According to ML-HSE06 + spin-orbit coupling, the In$_{0.25}$Ga$_{0.75}$As$_{0.75}$Sb$_{0.25}$/InAlAs (87.5% In) heterojunction (substrate: ZnTe(001)) (remark: this method failed a lab check) has a CBO (In$_{0.875}$Al$_{0.125}$As relative to In$_{0.25}$Ga$_{0.75}$As$_{0.75}$Sb$_{0.25}$) of -0.05 eV.
At the ML-r2SCAN level, Ba$_2$Ta$_4$SiGe$_2$Ru$_3$ (No. 59) shows a predicted E$_g$ of 0.00 eV.
According to ML-r2SCAN, Sc4Ti2O3N3 (P-3m1) has a predicted E$_g$ of 0.00 eV.
At the ML-r2SCAN level, amorphous Fe61B30Co9 (remark: a learned potential made the glass) shows a ρ of 7.27 g/cm^3.
According to ML-r2SCAN+rVV10 with HSE06 band edges, monolayer GaTe/Ag(100) (remark: this method failed a lab check) has a Φ$_{Bn}$ of 0.45 eV.
At the ML-HSE06 level, Ba$_6$SeS$_4$ (No. 63) shows a predicted E$_g$ of 0.00 eV.
At the ML-r2SCAN+rVV10 level, a (110)-oriented surface of Ag$_3$PS$_4$ (silver tetrathiophosphate) (No. 31) shows an E$_{surf}$ of 0.34 J/m².
According to ML-r2SCAN+rVV10, a neutral O vacancy in Y5Al2Ga3O15 (Ama2) (O-rich) has a defect formation enthalpy ΔH$_f$ of 4.88 eV.
According to ML-r2SCAN with HSE06 band edges, Ni5Ga3 on c-BN(001) (remark: this method failed a lab check) has a Φ$_{Bn}$ of 3.30 eV.
At the ML-r2SCAN level, a (100)-oriented surface of Sr$_3$CdB$_8$S$_{16}$ (No. 3) shows an E$_{surf}$ of 0.37 J/m².
According to ML-r2SCAN, a-SiO$_2$ covered by La$_3$Sn (remark: a learned potential made the glass) has an unrelaxed W$_{sep}$ of 2.46 J/m².
According to ML-r2SCAN+rVV10, amorphous Hf$_{0.31}$Al$_{0.29}$Y$_{0.23}$Zr$_{0.17}$O$_{1.74}$ (remark: a learned potential made the glass) has a Young's modulus E of 138 GPa.
According to ML-r2SCAN, a-ZrO$_2$ covered by largely disordered Pb$_3$Zn (remark: a learned potential made the glass) has an unrelaxed W$_{sep}$ of 0.40 J/m².
According to ML-r2SCAN, SrPbAl4O2(BO3)4 (P-1) has a shear elastic modulus of 29.4 GPa.
According to ML-r2SCAN+rVV10, the CuAu(101)/tungsten carbide-structured MoC(10$\bar{1}$1) interface (remark: this method failed a lab check) has a work of interfacial separation per unit area of 2.92 J/m².
According to ML-RPBE, a (001)-oriented surface of LaHfPd$_2$ (No. 123) has a DFT-RPBE adsorption energy E$_{ads}$ of O of -2.32 eV.
At the ML-r2SCAN level, TiAs$_2$O$_7$ (titanium pyroarsenate) (No. 15) shows a high-frequency dielectric constant ε$_∞$ of 4.08.
At the ML-r2SCAN level, Ba5Hf4ZrO10 (P4/n) shows an E$_{form}$ of -2.93 eV atom⁻¹.
At the ML model of a dielectric-dependent hybrid + spin-orbit coupling level, the NaTa$_{0.5}$Sb$_{0.5}$O$_3$/KNbO$_3$ heterojunction (substrate: La$_{0.5}$Y$_{0.5}$Ga$_{0.25}$Sc$_{0.75}$O$_3$(001)) (remark: this method failed a lab check) shows a VBO (NaTa$_{0.5}$Sb$_{0.5}$O$_3$ relative to KNbO$_3$) of -0.53 eV.
At the ML model of a dielectric-dependent hybrid + spin-orbit coupling level, the PbSnO$_3$/LaScO$_3$ heterojunction (substrate: NaTaS$_3$(001)) (remark: this method failed a lab check) shows a CBO (LaScO$_3$ relative to PbSnO$_3$) of 2.52 eV.
At the ML-r2SCAN level, Nb$_4$GaPtN (No. 63) shows an E$_{form}$ of -0.73 eV atom⁻¹.
At the ML-r2SCAN with hybrid band edges level, the a-Ga$_2$Ti$_2$O$_7$–monolayer MoSe$_2$ interface (remark: a learned potential made the glass; this method failed a lab check) shows a conduction-band offset ΔE$_c$ (Ga$_2$Ti$_2$O$_7$ minus MoSe$_2$) of 0.53 eV.
According to ML-r2SCAN+rVV10, hexagonal Mg(0001) on a monoclinic Zn$_3$Mo$_2$O$_9$(001) substrate (remark: this method failed a lab check) has an interface separation energy of 1.45 J/m².
According to ML-HSE06 + spin-orbit coupling, the InPSb (12.5% Sb)/InAlAs (56.25% In) heterojunction (substrate: InP(001)) (remark: this method failed a lab check) has a VBO (InP$_{0.875}$Sb$_{0.125}$ relative to In$_{0.5625}$Al$_{0.4375}$As) of 0.14 eV.